Rough figures, taken from calculations and perturbed at random

approximate HSE gives substitutional germanium paired with substitutional boron (Ge_Si–B_Si) in c-Si an association energy (neutral defects, > 0 is attractive) of 0.06 eV.
approximate HSE gives a titanium-for-hafnium substitution paired with a magnesium-for-hafnium substitution (Ti_Hf–Mg_Hf) in o-HfO2 [Pca21, orthorhombic] an association energy (Mg_Hf^{-2} + Ti_Hf^{0} → (Mg_Hf–Ti_Hf)^{-2}, > 0 is attractive) of 0.34 eV.
approximate HSE predicts that an oxygen-for-carbon substitution paired with a magnesium-for-silicon substitution (O_C–Mg_Si) in 4H-SiC [P63mc, hexagonal] has an E_c − ε(+1/0) of 2.71 eV.
approximate r²SCAN predicts that migration of the iron interstitial in α-quartz GeO2 [P3121, trigonal] (q=+2, unpaired electrons: 4) has a migration energy along [0 0 1] of 0.13 eV.
approximate HSE predicts that C on O's site next to W on In's site in bixbyite In2O3 [Ia-3] (remark: a level of C_O–W_In may be missing) has an ε(+3/+1) − E_v of 1.8 eV.
approximate HSE gives a silicon-for-arsenic substitution paired with a boron-for-gallium substitution (Si_As–B_Ga) in zinc blende GaAs (remark: B_Ga–Si_As(-1) can rearrange into a lower defect) an association energy (B_Ga^{0} + Si_As^{-1} → (B_Ga–Si_As)^{-1}, > 0 is attractive) of 0.6 eV.
approximate HSE predicts that Be on Al's site next to Hf on Al's site in wurtzite AlN [P63mc] has an ε(0/−1) − E_v of 5.39 eV.
approximate HSE predicts that a carbon-for-gallium substitution paired with a boron-for-gallium substitution (C_Ga–B_Ga) in wurtzite GaN has an association energy (B_Ga^{0} + C_Ga^{+1} → (B_Ga–C_Ga)^{+1}, > 0 is attractive) of 0.97 eV.
approximate HSE predicts that a missing gallium atom paired with a beryllium-for-gallium substitution (v_Ga–Be_Ga) in β-Ga2O3 (remark: Be_Ga–v_Ga(+1) can rearrange into a lower defect; a lower state of Be_Ga–v_Ga(+1) may be missing; Be_Ga–v_Ga(0) can rearrange into a lower defect; Be_Ga–v_Ga can rearrange into a lower defect) has an ε(+1/0) − E_v of 1.88 eV.
approximate HSE gives a missing oxygen atom paired with a germanium-for-aluminum substitution (v_O–Ge_Al) in alpha-Al2O3 (remark: Ge_Al–v_O can rearrange into a lower defect) an ε(0/−1) − E_v of 6.04 eV.
approximate HSE gives interstitial H in α-quartz SiO2 [P3221] an ε(+1/−1) − E_v of 5.05 eV.
approximate r²SCAN predicts that diffusion of the Zn_Ca-v_Ca complex in fluorite-type CaF2 [Fm-3m, cubic] (q=-2) has a 3D migration barrier of 1.96 eV.